compound	space group	theory	plasma energy ħω_p [eV]
Ca2FeP	Amm2, No. 38	ML-r2SCAN	1.78
Rb2TiU2Te6	C2/m, No. 12	ML-r²SCAN+rVV10	0.51
La2Bi2O7	Fd-3m	ML-r2SCAN	1.59
MnWPd6	Pmm2	ML-r2SCAN	3.01
Sr3NiIn3Ge2	C2/m, No. 12	ML-r2SCAN	2.92
La9Al7Co	P63/mmc, No. 194	ML-r2SCAN	1.78
Nb3Rh2Pt	C2/m, No. 12	ML-r2SCAN	5.16
Mg2MnPd8	C2/m, No. 12	ML-r2SCAN	3.31